Machine-learning estimates, not calculations

{"compound": "rutile GeO2", "space_group": "P42/mnm", "system": "As on Ge's site next to K on Ge's site", "method": "ML-HSE06 hybrid DFT", "binding energy of the complex (positive means attraction) for As_{Ge}[+] + K_{Ge}[3-] → (As_{Ge}-K_{Ge})[2-] [eV]": 1.44}
{"compound": "4H-carborundum", "system": "Al–H complex (Al_{Si}–H_{C})", "method": "ML-estimated HSE06 hybrid DFT", "binding energy of the complex (positive means attraction) for Fermi energy at the valence band edge [eV]": 1.04}
{"compound": "theta-Al2O3", "space_group": "C2/m", "system": "Ge on Al's site next to Mo on Al's site", "method": "surrogate HSE06 hybrid DFT", "binding energy of the complex (positive means attraction) for neutral pair from neutral constituents [eV]": 0.51}
{"compound": "m-hafnium dioxide", "system": "Mn–N complex (Mn_{i}–N_{i})", "method": "ML-HSE06 hybrid DFT", "binding energy of the complex (positive means attraction) for Mn_{i}[3+] + N_{i}[2+] → (Mn_{i}-N_{i})[5+] [eV]": -0.93}
{"compound": "monoclinic zirconium oxide", "system": "Nb–Cr complex (Nb_{Zr}–Cr_{i})", "method": "estimated HSE06 hybrid DFT", "binding energy of the complex (positive means attraction) for Nb_{Zr}[+] + Cr_{i}[3+] → (Nb_{Zr}-Cr_{i})[4+] [eV]": -0.41}
{"compound": "HfZrO4 (hafnium zirconate)", "space_group": "Pc", "system": "Al–B complex (Al_{Zr}–B_{Zr}), ordered alloy phase", "method": "ML-predicted HSE06 hybrid DFT", "binding energy of the complex (positive means attraction) for Fermi energy at the conduction band edge [eV]": 0.11}
{"compound": "Si (elemental silicon)", "system": "Ge–O complex (Ge_{Si}–O_{Si})", "method": "surrogate HSE06 hybrid DFT", "binding energy of the complex (positive means attraction) for Ge_{Si}[0] + O_{Si}[0] → (Ge_{Si}-O_{Si})[0] [eV]": 0.45}
{"compound": "zinc-blende SiGe", "space_group": "F-43m", "system": "Sn–Mn complex (Sn_{Ge}–Mn_{i}), ordered alloy phase", "method": "ML-HSE06 hybrid DFT", "binding energy of the complex (positive means attraction) for Sn_{Ge}[0] + Mn_{i}[+] → (Sn_{Ge}-Mn_{i})[+] [eV]": 0.17}
{"compound": "monoclinic gallia", "system": "Li–Re complex (Li_{Ga}–Re_{Ga})", "method": "surrogate HSE06 hybrid DFT", "binding energy of the complex (positive means attraction) for Fermi energy at mid-gap [eV]": 1.88}
{"compound": "zinc-blende ZnS", "space_group": "F-43m", "system": "Mg–Zr complex (Mg_{Zn}–Zr_{Zn})", "method": "estimated HSE06 hybrid DFT", "binding energy of the complex (positive means attraction) for Fermi energy at mid-gap [eV]": 0.08}
{"compound": "rutile SnO2", "space_group": "P42/mnm", "system": "Lu on Sn's site next to W on Sn's site", "method": "ML-estimated HSE06 hybrid DFT", "binding energy of the complex (positive means attraction) for Lu_{Sn}[-] + W_{Sn}[2+] → (Lu_{Sn}-W_{Sn})[+] [eV]": 1.22}
{"compound": "CuAu-I ordered GaInAs2", "space_group": "P-4m2", "system": "W–F complex (W_{Ga}–F_{i}), ordered alloy phase", "method": "estimated HSE06 hybrid DFT", "binding energy of the complex (positive means attraction) for neutral pair from neutral constituents [eV]": 1.1}
{"compound": "ZnO (zinc monoxide)", "system": "In–Mn complex (In_{Zn}–Mn_{i})", "method": "ML-predicted HSE06 hybrid DFT", "binding energy of the complex (positive means attraction) for In_{Zn}[+] + Mn_{i}[0] + e⁻ → (In_{Zn}-Mn_{i})[0] [eV]": 0.12}
{"compound": "AlN (aluminium nitride)", "system": "pair made of K replacing Al and interstitial vanadium", "method": "ML-predicted HSE06 hybrid DFT", "binding energy of the complex (positive means attraction) for K_{Al}[2-] + vanadium_{i}[2+] → (K_{Al}-vanadium_{i})[0] [eV]": 2.88}
{"compound": "InGaZnO4", "space_group": "P2/m", "system": "Al on In's site next to Mg on Ga's site, an ordered alloy", "method": "ML-HSE06 hybrid DFT", "binding energy of the complex (positive means attraction) for neutral pair from neutral constituents [eV]": 0.2}
{"compound": "AlAs (aluminium arsenide)", "system": "F–O complex (F_{As}–O_{As})", "method": "estimated HSE06 hybrid DFT", "binding energy of the complex (positive means attraction) for neutral pair from neutral constituents [eV]": 0.9}
{"compound": "alpha-quartz SiO2", "space_group": "P3221", "system": "interstitial Cr next to interstitial K", "method": "ML-estimated HSE06 hybrid DFT", "binding energy of the complex (positive means attraction) for neutral pair from neutral constituents [eV]": 2.15}
{"compound": "C", "space_group": "Fd-3m", "system": "Ge on C's site next to interstitial Li", "method": "estimated HSE06 hybrid DFT", "binding energy of the complex (positive means attraction) for Fermi energy at mid-gap [eV]": 0.27}
{"compound": "GaAs (gallium monoarsenide)", "system": "Y–Li complex (Y_{Ga}–Li_{i})", "method": "surrogate HSE06 hybrid DFT", "binding energy of the complex (positive means attraction) for Y_{Ga}[0] + Li_{i}[+] → (Y_{Ga}-Li_{i})[+] [eV]": 0.1}
{"compound": "bixbyite indium sesquioxide", "system": "Cl–Se complex (Cl_{O}–Se_{O})", "method": "ML-HSE06 hybrid DFT", "binding energy of the complex (positive means attraction) for neutral pair from neutral constituents [eV]": 0.09}
{"compound": "diamond-cubic Ge", "space_group": "Fd-3m", "system": "As on Ge's site next to Y on Ge's site", "method": "ML-HSE06 hybrid DFT", "binding energy of the complex (positive means attraction) for Fermi energy at the conduction band edge [eV]": 0.8}
{"compound": "GaN (gallium mononitride)", "system": "Hf–Y complex (Hf_{Ga}–Y_{Ga})", "method": "ML-HSE06 hybrid DFT", "binding energy of the complex (positive means attraction) for Fermi energy at the conduction band edge [eV]": 0.07}
{"compound": "2H-molybdenum(IV) sulfide", "space_group": "P6_3/mmc", "system": "C–Cu complex (C_{S}–Cu_{i})", "method": "estimated HSE06 hybrid DFT", "binding energy of the complex (positive means attraction) for C_{S}[-] + Cu_{i}[0] → (C_{S}-Cu_{i})[-] [eV]": 1.96}
{"compound": "h-boron nitride", "space_group": "P6_3/mmc", "system": "Be–Ga complex (Be_{B}–Ga_{N})", "method": "ML-predicted HSE06 hybrid DFT", "binding energy of the complex (positive means attraction) for Be_{B}[-] + Ga_{N}[-] → (Be_{B}-Ga_{N})[2-] [eV]": -0.85}